Estimates from a network trained on simulations for possibly hypothetical materials (not calculations)

amorphous Al0.65Sc0.22Y0.13OxNy (N/(N+O) = 0.24)
functional: ML-r2SCAN+rVV10
remark: a learned potential made the glass
Young's modulus of elasticity: 148 GPa

amorphous Al91N9 (density 2.373 g/cm³)
functional: ML-r2SCAN+rVV10
remark: a learned potential made the glass
Young's modulus of elasticity: 110 GPa

amorphous Ta0.89Ge0.11O2.445
functional: ML-r2SCAN+rVV10
remark: a learned potential made the glass
Young's modulus of elasticity: 90 GPa

amorphous Ti52Al37Ga5Mg6 oxide
functional: ML-r2SCAN+rVV10
remark: a learned potential made the glass
Young's modulus of elasticity: 135 GPa